Surrogate-model predictions

Crystal & Symmetry & System & Theory & Result \\
\hline
Al2O3 & C2/m & C atom at an interstitial site in charge state +2, θ-phase & ML-estimated HSE06 & migration barrier 1.36 eV \\
SiC & P63mc & +2 state of Mo in interstitial configuration, 4H & estimated r2SCAN & migration barrier 2.99 eV \\
GaP & F-43m & I migration by the interstitial mechanism, zinc-blende, charge -1 & estimated r2SCAN & energy barrier for diffusion (excluding formation) 0.98 eV \\
Cu2O & Pn-3m & interstitial Ni diffusion, cuprite, charge +2 & surrogate r2SCAN & migration energy 0.72 eV \\
Si2N2O & Cmc21 & interstitial Hf atom with charge 0, orthorhombic & surrogate HSE06 & migration barrier 1.22 eV \\
SiO2 & P3221 & interstitial Ge diffusion, α-quartz, charge +4 & ML-HSE06 & rate-limiting migration barrier 0.56 eV \\
bixbyite In2O3 & - & Ni atom at an interstitial site in the 0 charge state & ML-r2SCAN & migration barrier 0.99 eV \\
GaAs & - & diffusing Hf interstitials in the +2 charge state, zinc-blende & ML-HSE06 & migration enthalpy 1.68 eV \\
C & - & Br interstitial in charge state +3, diamond-cubic & estimated r2SCAN & migration barrier 3.45 eV \\
SiGe & - & Re atom at an interstitial site, q = -1, ordered zinc-blende & ML-estimated r2SCAN & migration barrier 1.26 eV \\
rutile TiO2 & - & interstitial Zr with charge +2 & surrogate r2SCAN & migration barrier 1.71 eV \\
ZnO & P63mc & interstitial H diffusion, wurtzite, charge -1 & ML-estimated HSE06 & migration barrier 1.12 eV \\
zinc-blende ZnSe & - & +2 state of interstitial As & estimated r2SCAN & rate-limiting migration barrier 0.64 eV \\
Rh & - & diffusing He interstitials, fcc & estimated r2SCAN & diffusion barrier 0.4 eV \\
BN & - & Cr interstitial, q = 0, zinc-blende & estimated r2SCAN & migration enthalpy 1.89 eV \\
BAs & F-43m & Si interstitial with charge +2, zinc-blende & estimated HSE06 & migration enthalpy 1.61 eV \\
WC-type TaN & - & Mg(N) diffusing via V(N) & ML-estimated r2SCAN & migration barrier 4.59 eV \\
GaSb & F-43m & P_int, q = -1, zinc-blende & ML-r2SCAN & kinetic barrier to long-range diffusion 0.82 eV \\
fluorite CaF2 & - & +1 state of interstitially diffusing Br & ML-estimated HSE06 & activation energy for migration 1.18 eV \\
silicon & - & Re_Si bound to a nearest-neighbour Si vacancy carrying total charge -1 & surrogate r2SCAN & diffusion barrier 2.1 eV \\
CdTe & F-43m & C on interstitial sites in the -2 charge state, zinc-blende & ML-r2SCAN & activation energy for migration 0.86 eV \\
HfO2 & Pca21 & migration of interstitial Ni, polar orthorhombic, charge +1 & estimated HSE06 & diffusion barrier 1.71 eV \\
bulk 2H-WSe2 & - & -1 state of the Ta interstitial & ML-estimated HSE06 & migration barrier 1.7 eV \\
MgO & Fm-3m & interstitial Ti with charge +1, rock-salt & ML-r2SCAN & kinetic barrier to long-range diffusion 0.93 eV \\
tetragonal ZrO2 & - & W_int carrying total charge +3 & surrogate r2SCAN & activation energy for migration 2.38 eV \\
hcp Co & - & Sb_Co–V_Co pair & estimated r2SCAN & diffusion barrier 0.94 eV \\
rock-salt ZrN & - & substitutional Cr on the N sublattice diffusing with a N vacancy & estimated r2SCAN & migration energy 3.83 eV \\
wurtzite AlN & - & diffusing Ag interstitials [+2] & estimated r2SCAN & migration barrier 1.11 eV \\
GeO2 & P42/mnm & Nb migration by the interstitial mechanism, rutile, charge +2 & surrogate r2SCAN & migration energy 1.98 eV \\
Ga2O3 & - & Pt in interstitial configuration carrying total charge +4, β-phase & ML-r2SCAN & energy barrier for diffusion (excluding formation) 1.56 eV \\
TaC & Fm-3m & As substituting C and migrating via a C vacancy, rock-salt & surrogate r2SCAN & migration barrier 4.12 eV \\
YF3 & Pnma & Sb migration by the interstitial mechanism, orthorhombic, charge +5 & estimated r2SCAN & activation energy for migration 2.51 eV \\